README: all listed values are machine-learned estimates of what the stated method would give and should not be cited as calculations or measurements. Some random noise has been added.

Checked the ML-estimated HSE06 complex binding energy (neutral pair from neutral constituents, positive if bound) for a zirconium–boron defect pair (Zr(Si)–B(i)) in diamond cubic Si (Fd-3m, No. 227) and got about 3.95 eV.
The ML-estimated HSE06 pair binding strength (energy by which the neutral pair lies below its separate neutral constituents) for substitutional Sc on the W site in the first coordination shell of one P atom in place of a host S atom in monolayer WS2 is 0.39 eV.
For the binding energy (positive if they attract) (between neutral defects) for the Na–vacancy complex (NaGa–VAs) in GaAs (gallium arsenide), the ML-estimated HSE06 value is 3.2 eV.
The complex binding energy for neutral pair from neutral constituents (positive = bound) that ML-estimated HSE06 assigns to the Cu–Y complex ($\mathrm{Cu_{i}}$–$\mathrm{Y_{Si}}$) in Si is 2.0 eV.
The short answer is that the ML-estimated HSE06 overall binding energy for a single GaSb2V defect in diamond-cubic Ge (Fd-3m) (remark: all defects neutral) is 3.6 eV.
The table lists the ML-estimated HSE06 binding energy (positive if they attract) (between neutral defects) for the molybdenum-vacancy pair (Mo(i)–Vac(N)) in sinoite (Si2N2O) as 5.36 eV.
The ML-estimated r²SCAN prediction for the segregation energy (best interface site versus semiconductor bulk, negative values favour pile-up) of PdGa (relaxed from COD 8103055) on Si(110) with Te on the Si sublattice at the interface (remark: an idealized interface) is -2.4 eV.
In the case of the Ni(001)/ilmenite-type MgTiO3(10-14) stack with a sheet density of 8.0e14 H atoms per cm² between the layers (remark: this method failed a lab check: a work of adhesion's change between two substrates), the relaxed work of adhesion from ML-estimated r²SCAN+rVV10 is 1.2 J/m^2.
ML-estimated HSE06 | an interstitial copper atom next to an interstitial manganese atom in germanium | binding energy (positive if they attract) (between neutral defects) | about 1.13 eV
We report the ML-estimated HSE06 binding energy (positive if they attract) (between neutral defects) for a nitrogen–carbon defect pair (N(As)–C(Al)) in AlAs as 0.4 eV.
Checked the ML-estimated r²SCAN relaxed work of separation (cost per unit area of detaching the film, with the impurity on the more favourable face) for the Au(001)/CrB-type VB(111) boundary decorated with an amount of H equivalent to 0.50 ML (remark: not checked against measurements) and got about 1.8 J/m^2.
For Zn(Si)-Vac(N) in beta-Si3N4, the association energy (isolated defects minus complex) for neutral defects at the ML-estimated HSE06 level of theory is 5.7 eV.
[ML-estimated HSE06] The association energy (energy released on pairing) for neutral pair from neutral constituents for the Na interstitial paired with the W interstitial in monoclinic Ga<sub>2</sub>O<sub>3</sub> is 0.34 eV.
